# Output of a DFT surrogate

La6S5 (C2/m) / ML-r²SCAN+rVV10 / K0 74 GPa
LaCu2Zn4Si (P4/nmm) / ML-r2SCAN / K0 98 GPa